Estimates for ideal, clean interfaces

Mg-terminated MgB₂ (0001)/Rh (111) interface
functional: surrogate r²SCAN+rVV10
remark: this method has passed no lab check, and failed one on pairs that react
work of separation: 3.88 J/m²

CuRhO₂ (011̄2)/NaBr (100) junction
functional: surrogate r²SCAN+rVV10
work of separation: 0.62 J/m²

TaGe₂ (101̄1)/ZrH₂ (112) junction
functional: surrogate r²SCAN+rVV10
work of separation: 2.48 J/m²

Fm-3m Au(110) on P4/mcc NbTe4(110)
functional: surrogate r²SCAN+rVV10
work of separation: 0.96 J/m²

MgAg (111)/PtSn (101̄0) junction
functional: surrogate r²SCAN+rVV10
work of separation: 2.09 J/m²

I4/mcm Mo5Si3(101) on Pm-3m ErMg(110)
functional: surrogate r²SCAN+rVV10
work of separation: 3.13 J/m²

Amm2 KNbO3(100) on P42/nmc ZrO2(001)
functional: surrogate r²SCAN+rVV10
work of separation: 0.74 J/m²

InGaAs₂ (100) [zincblende (110)]/AgAlS₂ (101) junction
functional: surrogate r²SCAN+rVV10
work of separation: 0.82 J/m²

P4/mmm MnPt(101) on P-62m Pd2Si(11-21)
functional: surrogate r²SCAN+rVV10
work of separation: 3.12 J/m²

CaWO₄ (001)/Pb (001) interface
functional: surrogate r²SCAN+rVV10
remark: this method failed a lab check: a work of adhesion's change between two substrates
work of separation: 0.33 J/m²

Pnma Sr2Si(001) on Cmcm Ta3N5(001)
functional: surrogate r²SCAN+rVV10
work of separation: 1.93 J/m²

MoP (101̄1)/Cu₂SnTe₃ (010) junction
functional: surrogate r²SCAN+rVV10
work of separation: 1.75 J/m²

Pm-3m CsPbCl3(110) on Pna21 MgGeN2(010)
functional: surrogate r²SCAN+rVV10
work of separation: 0.59 J/m²

Pm-3m VRh3(100) on Im-3m V(110)
functional: surrogate r²SCAN+rVV10
work of separation: 5.61 J/m²

LaLuO₃ (100)/ilmenite-type CaSnO₃ (101̄4) junction
functional: surrogate r²SCAN+rVV10
work of separation: 2.06 J/m²

CoPt (001)/Sb₂Te (0001) junction
functional: surrogate r²SCAN+rVV10
work of separation: 2.27 J/m²

HfC (100)/KSmS₂ (101̄1) junction
functional: surrogate r²SCAN+rVV10
remark: this method failed a lab check: work of separation
work of separation: 0.45 J/m²

δ-NbN (100)/hexagonal CdS (112̄0) junction
functional: surrogate r²SCAN+rVV10
remark: this method failed a lab check: work of separation
work of separation: 0.92 J/m²

Ba₃In₂O₆ (001)/Sb₂Se₃ (101) junction
functional: surrogate r²SCAN+rVV10
work of separation: 0.28 J/m²

TlCl (110)/GaP (110) junction
functional: surrogate r²SCAN+rVV10
work of separation: 0.68 J/m²

RuO₂ (110)/CoSn (0001) junction
functional: surrogate r²SCAN+rVV10
work of separation: 2.4 J/m²

In (101)/Bi (0001) junction
functional: surrogate r²SCAN+rVV10
work of separation: 0.56 J/m²

TiSi (001)/TaSb₂ (201̄) junction
functional: surrogate r²SCAN+rVV10
work of separation: 1.57 J/m²

I4/mcm V5Si3(110) on Fm-3m PbTe(100)
functional: surrogate r²SCAN+rVV10
remark: this method failed a lab check: work of separation
work of separation: 1.99 J/m²

TiB₂ (101̄1)/InF₃ (101̄4) junction
functional: surrogate r²SCAN+rVV10
remark: this method failed a lab check: work of separation
work of separation: 1.83 J/m²

TaRu (110)/ZrN (100) junction
functional: surrogate r²SCAN+rVV10
work of separation: 3.49 J/m²

Re-terminated ReB₂ (0001)/Mo (110) interface
functional: surrogate r²SCAN+rVV10
remark: this method has passed no lab check, and failed one on pairs that react
work of separation: 6.46 J/m²

P63/mmc CrSb(0001) on R-3 MgTiO3(01-12)
functional: surrogate r²SCAN+rVV10
remark: this method failed a lab check: work of separation
work of separation: 1.75 J/m²

Th (110)/As₂Te₃ (001) junction
functional: surrogate r²SCAN+rVV10
remark: this method failed a lab check: work of separation
work of separation: 3.37 J/m²

ZrSi₂ (010)/HfB₂ (112̄0) junction
functional: surrogate r²SCAN+rVV10
work of separation: 4.28 J/m²

CuAl₂ (101)/Ta (110) junction
functional: surrogate r²SCAN+rVV10
work of separation: 3.69 J/m²

Pnma PtSi(011) on Pmc21 InGaN2(110) [wurtzite (10-10)]
functional: surrogate r²SCAN+rVV10
remark: this method failed a lab check: work of separation
work of separation: 3.14 J/m²